| Compound | Space group | Method | Result |
|---|---|---|---|
| film of cubic MgSe(100) on tetragonal Si₃Ge(210) [diamond structure (310)] | - | ML-r2SCAN+rVV10 with HSE06 band edges | valence offset (film less substrate) -1.73 eV |
| GaMgLaGe₂ | P3m1, #156 | ML-r2SCAN | phonon-limited resistivity at 300 K 75 μΩ cm |